Approximate values from a learned model (not first-principles results)

compound; symmetry; theory; unscreened plasma frequency [eV]
Nb₂MnGa₃; R3̄m; ML-r²SCAN; 2.08
Sr₂Ca₃In₁₀Ge₁₀; Fmm2; ML-r²SCAN; 1.71
Hf4BSe5; Pmmm; ML-r²SCAN; 3.03
Rh₃FIn₂; P4/mmm; ML-r²SCAN; 3.92
Mg₂Au₄Zn; C2/m; ML-r²SCAN; 6.86
La2HfFeNiB2; Fddd; ML-r²SCAN; 2.26
Sc₃Mg₂Pt₃In; Amm2; ML-r²SCAN; 3.60
Al₅Ga₂Fe₁₀Sn₃; R3̄m; ML-r²SCAN; 2.29
Cr₄SbC₂S; C2/m; ML-r²SCAN; 2.00
CaNi₂Al₄; Pnma; ML-r²SCAN; 4.21
Zn₃Tl₆AsS₂; C2/m; ML-r2SCAN+rVV10; 2.76
Ni₂Pd₂H; R3̄m; ML-r²SCAN; 5.48
NbRh₂Pd; P4/mmm; ML-r²SCAN; 4.76
Tb₇Sc₅Sb₄Te₈; F4̄3m; ML-r²SCAN; 2.65
La₂SbSe; P4/mmm; ML-r2SCAN+rVV10; 3.91
RhPd₂; Immm; ML-r²SCAN; 6.53
Y₃ScAlRh₅; Cmcm; ML-r²SCAN; 3.57
Nb5FeNi4; P-62m; ML-r²SCAN; 3.35
WTi3; Fm-3m; ML-r²SCAN; 5.53
Sr2MgPt3Sn4; P-4m2; ML-r²SCAN; 4.77
DyHf₃Ir₂; Pmc2₁; ML-r²SCAN; 2.64
NiLa2; Immm; ML-r²SCAN; 3.36
Hf4TiVPd8Pt22; P4/mmm; ML-r²SCAN; 3.38
Ti5VTe4; P4/mmm; ML-r²SCAN; 2.10
Ba₂Pt₄AlGe₃; P4̄m2; ML-r²SCAN; 4.28
Np₃Fe₂Se₁₂; Cmmm; ML-r²SCAN; 1.77
V₆Mo₅Ge; Immm; ML-r²SCAN; 3.73
Sr₂Pd₃In; R3̄m; ML-r²SCAN; 4.22
Ca₄ZrIn₃Sn₃Pb; C2/m; ML-r2SCAN+rVV10; 3.02
CaMg₃Fe; P2₁/m; ML-r²SCAN; 3.10
Ni₄Pd₂Pt₆Se₃S₉; Pmmm; ML-r²SCAN; 1.26
AlW; Imma; ML-r²SCAN; 4.80